Machine-learning estimates, not calculations

1. HfSiO4 in I41/amd, V(O)-Mg(Si) complex: surrogate HSE06 Eb (positive if bound) for Fermi level at the valence band maximum 1.04 eV
2. hexagonal La2O3 in P-3m1, Sn(La)-C(La) complex: surrogate HSE06 Eb (positive if bound) for C(La)⁴⁺ + Sn(La)⁺ ⇌ (C(La)-Sn(La))⁵⁺ 0.42 eV
3. zinc-blende InP in F-43m, K(In)-Cd(In) complex: ML-predicted HSE06 Eb (positive if bound) for neutral defects 0.52 eV
4. alpha-Al2O3 in R-3c, Te on O's site next to interstitial H: estimated HSE06 Eb (positive if bound) for Fermi level at the conduction band minimum 0.35 eV
5. anatase TiO2 in I41/amd, In(Ti)-F(O) complex: ML-predicted HSE06 Eb (positive if bound) for Fermi level in the middle of the gap 0.18 eV
6. baddeleyite-type HfO2, Nb(Hf)-F(O) complex: ML-predicted HSE06 Eb (positive if bound) for Fermi level at the conduction band minimum 0.27 eV
7. fluorite CaF2, N(F)-Br(F) complex: ML-predicted HSE06 Eb (positive if bound) for Br(F)⁰ + N(F)²⁻ ⇌ (Br(F)-N(F))²⁻ 0.5 eV
8. m-ZrO2, C(i)-La(Zr) complex: ML-estimated HSE06 Eb (positive if bound) for Fermi level at the host's own trapped hole's level 0.36 eV
9. zinc-blende CdTe, O(i)-Cl(Te) complex: ML-HSE06 Eb (positive if bound) for Fermi level at the valence band maximum 0.36 eV
10. 3C-SiC in F-43m, Sb on Si's site next to a vacancy of C: ML-predicted HSE06 Eb (positive if bound) for Fermi level in the middle of the gap 0.44 eV
11. wurtzite AlN, Zn(Al)-Ta(Al) complex: estimated HSE06 Eb (positive if bound) for Fermi level at the valence band maximum 0.15 eV
12. α-Ge, substitutional vanadium neighboring substitutional oxygen: surrogate HSE06 Eb (positive if bound) for O(Ge)⁰ + vanadium(Ge)⁻ ⇌ (O(Ge)-vanadium(Ge))⁻ 1.41 eV
13. MgO in Fm-3m, Hf(Mg)-F(O) complex: ML-HSE06 Eb (positive if bound) for F(O)⁺ + Hf(Mg)⁰ ⇌ (F(O)-Hf(Mg))⁺ 0.4 eV
14. wurtzite ZnO, Co(i)-In(Zn) complex: ML-estimated HSE06 Eb (positive if bound) for In(Zn)⁺ + Co(i)⁺ ⇌ (In(Zn)-Co(i))²⁺ -0.61 eV
15. diamond cubic Si in Fd-3m, interstitial K next to interstitial Mn: ML-predicted HSE06 Eb (positive if bound) for K(i)⁺ + Mn(i)⁺ ⇌ (K(i)-Mn(i))²⁺ 0.01 eV
16. 2H-WSe2, V(W)-Al(W) complex: ML-HSE06 Eb (positive if bound) for Al(W)⁰ + V(W)⁰ ⇌ (Al(W)-V(W))⁰ 1.34 eV
17. zinc-blende GaAs in F-43m, interstitial vanadium (V, which isn't a vacancy) next to interstitial vanadium (V, which isn't a vacancy): estimated HSE06 Eb (positive if bound) for vanadium(i)⁺ + vanadium(i)⁺ ⇌ (vanadium(i)-vanadium(i))²⁺ 0.44 eV
18. cubic Sc2O3 in Ia-3, Ag on Sc's site next to N on O's site: estimated HSE06 Eb (positive if bound) for Ag(Sc)⁻ + N(O)²⁺ ⇌ (Ag(Sc)-N(O))⁺ 2.42 eV
19. zinc-blende Si0.5Ge0.5, C(Si)-Au(Ge) complex, ordered alloy: ML-HSE06 Eb (positive if bound) for Au(Ge)⁺ + C(Si)⁰ ⇌ (Au(Ge)-C(Si))⁺ 0.34 eV
20. cubic BN, Hf(B)-As(N) complex: ML-HSE06 Eb (positive if bound) for As(N)²⁺ + Hf(B)⁺ ⇌ (As(N)-Hf(B))³⁺ -0.64 eV
21. InGaZnO4 in P2/m, W(In)-P(Zn) complex, ordered alloy: ML-predicted HSE06 Eb (positive if bound) for P(Zn)⁺ + W(In)⁺ ⇌ (P(Zn)-W(In))²⁺ -0.18 eV
22. cubic In2O3, Se(O)-F(O) complex: estimated HSE06 Eb (positive if bound) for F(O)⁺ + Se(O)⁴⁺ ⇌ (F(O)-Se(O))⁵⁺ -1.03 eV
23. zinc-blende ZnS in F-43m, V(Zn)-Ti(Zn) complex: ML-estimated HSE06 Eb (positive if bound) for Ti(Zn)²⁺ + V(Zn)²⁻ ⇌ (Ti(Zn)-V(Zn))⁰ 1.93 eV
24. β-Ga2O3 in C2/m, In(Ga)-Br(O) complex: surrogate HSE06 Eb (positive if bound) for Br(O)⁺ + In(Ga)⁰ ⇌ (Br(O)-In(Ga))⁺ -0.14 eV